Properties predicted by machine learning (not calculations)

When the (30-32) face of trigonal SrCl2·6H2O (P321, trigonal) (from the bulk band edges) is calculated with ML-r2SCAN, the VBM depth below vacuum is 7.08 eV.
When hexagonal DyCuMg (P-62m, hexagonal) is calculated with ML-r2SCAN, the room-temperature resistivity is 36.7 μΩ cm.
When a neutral O vacancy in Li2MoO4 (Fd-3m) (O-rich) is calculated with ML-r2SCAN, the E_f is 5.14 eV.
When monoclinic RaCl2·2H2O (P21/c, monoclinic) is calculated with ML-HSE06, the predicted band-gap energy is 6.49 eV.
When monoclinic BiSc3O6 (Pc, monoclinic) is calculated with ML-HSE06, the electronic dielectric constant is 4.75.
We ran ML-r2SCAN on the (110) surface of Li2YbSnO4 (Imm2) and found that its work function φ is 2.98 eV.
We ran ML-r2SCAN+rVV10 on the interface between Al(111) and LiTaO3(10−10) (remark: this method failed a lab check) and found that its work of separation (WoS) is 1.04 J/m2.
When LaN(100) grown on CdP2(100) is calculated with ML-r2SCAN+rVV10 (remark: this method failed a lab check), the work of interfacial separation is 0.87 J/m2.
When tetragonal Cs2V5O13 (I4mm, tetragonal) is calculated with ML-HSE06, on the structure from r2SCAN+U, the electronic dielectric constant is 3.20.
We ran ML-r2SCAN with HSE06's shift on glassy SnO2-ZnO-GeO2 (38 mol% ZnO and 18 mol% GeO2, balance SnO2) (remark: a learned potential made the glass; this method failed a lab check) and found that its predicted Tauc bandgap E_g is 2.44 eV.
When Hg0.5625Zn0.4375S/GaAs on MgS0.5625Se0.4375(001) is calculated with ML-HSE06 + SOC (remark: this method failed a lab check), the conduction band step from Hg0.5625Zn0.4375S to GaAs is 0.69 eV.
We ran ML-HSE06 on substitutional Zr on the Sm site (Zr_Sm) in monoclinic CsSm(CO3)2 (C2/c, monoclinic) (remark: further charges may be stable; 4f levels left out) and found that its transition level ε(+1/0) measured from the VBM is 4.34 eV.
When monoclinic Cu3TeP6Se2S6 (Pm, monoclinic) is calculated with ML-r2SCAN+rVV10, the average lattice thermal conductivity κ_L at 300 K without isotope scattering (Boltzmann transport equation, r2SCAN) is 1.60 W m⁻¹ K⁻¹.
When the (10-10) face of hexagonal Rb2Mg (P63/mmc, hexagonal) is calculated with ML-r2SCAN+rVV10, the γ_surf is 0.15 J/m2.
When the (170) face of orthorhombic Sr2AuTe (Cmcm, orthorhombic) is calculated with ML-r2SCAN+rVV10, the work function φ is 2.70 eV.
When the (10-11) face of trigonal SrCo2Ge2 (P-3m1, trigonal) is calculated with ML-r2SCAN, the work function φ is 3.64 eV.
We ran ML-r2SCAN with HSE06 band edges on an Ir antisite on the S site (Ir_S) in monoclinic Cs6TiGa12Ir2S27 (P21, monoclinic) (remark: further charges may be stable) and found that its transition level ε(+1/0) measured from the VBM is 0.76 eV.
When a neutral La-site vacancy (V_La) in cubic LaRu4Ga12 (Im-3, cubic) (La-rich chemical potentials) is calculated with ML-r2SCAN, the E_f is 4.26 eV.
When copper containing dissolved gallium at 750 kelvin is calculated with ML-r2SCAN, the grain boundary segregation free energy is -0.22 eV.
We ran ML-r2SCAN+rVV10 on monoclinic Rb2Na5Si3As5 (C2/m, monoclinic) and found that its electron effective mass m* is 0.55 m0.
We ran ML-HSE06 on the (001) face of orthorhombic MgInAlS4 (Imma, orthorhombic) (from the bulk band edges) and found that its VBM depth below vacuum is 7.02 eV.
We ran ML-r2SCAN on amorphous Si95La3Ta2 oxynitride with 22% N (remark: a learned potential made the glass) and found that its energy of formation (E_form) is -2.44 eV atom⁻¹.
When glassy Sn0.48Zn0.33In0.19O1.575 is calculated with ML-r2SCAN+rVV10 (remark: a learned potential made the glass), the formation energy relative to the pure elements is -1.71 eV atom⁻¹.
When Au(001) on TiSi-ended Ti5Si3(10−11) (Mn5Si3 structure) is calculated with ML-r2SCAN+rVV10 (remark: this method failed a lab check), the work of separation (WoS) is 3.24 J/m2.
When P63/mmc Ta2GaC(0001) on R-3m La2GeI2(0001) is calculated with ML-r2SCAN+rVV10 (remark: this method failed a lab check), the work of interfacial separation is 0.87 J/m2.
When orthorhombic Zr12Si5Sn5Ru2 (Immm, orthorhombic) is calculated with ML-r2SCAN, the formation energy from the elements is -0.76 eV atom⁻¹.
We ran ML-DD-RSH-CAM with spin-orbit coupling on La2BeAlBO7 (P21) and found that its predicted band-gap energy is 7.71 eV.
When the (001) surface of InSb2S4F (C2/m) (from the bulk band edges) is calculated with ML-r2SCAN+rVV10, the VBM depth below vacuum is 5.95 eV.
We ran ML-r2SCAN on ZrNi/AlGaN2(000-1) and found that its specific interfacial energy is -0.38 J/m2.
When a ZrSiSe(001) contact on MgBr2(0001) is calculated with ML-r2SCAN+rVV10 with HSE06 band edges (remark: this method failed a lab check), the Schottky barrier Φ_n is 2.42 eV.
When Cs2YBiTe (Pbcm) is calculated with ML-r2SCAN, the static k value is 10.8.
When the GaN/In0.125Al0.8125Ga0.0625N heterojunction on Al0.9375Ga0.0625N(0001) is calculated with ML-HSE06 + SOC (remark: this method failed a lab check), the valence band step from In0.125Al0.8125Ga0.0625N to GaN is 0.47 eV.